Rough figures, taken from calculations and perturbed at random.

This section concerns P on Ge's site next to interstitial F in diamond-cubic Ge (Fd-3m), whose pairing energy for neutral defects (isolated defects minus complex) in approximate HSE06 is 1.24 eV.
Note on the cubic Rb2Te(110)/cubic Y3Al5O12(110) interface: valence band step from Y3Al5O12 to Rb2Te with approximate r²SCAN+rVV10 with HSE06 band edges is 1.97 eV.
The table lists the approximate PBE0 trap level Et − Ev (0/−) for substitutional aluminum on the hafnium site (AlHf) in ferroelectric orthorhombic HfO2 as 1.78 eV.
Applied to C on O's site next to F on O's site in β-Ga2O3 (C2/m) (remark: C_O–F_O(+5) may not be converged; the host may rearrange around C_O–F_O(+3)), approximate PBE0 gives the trap level Et − Ev (5+/3+) as 2.73 eV.
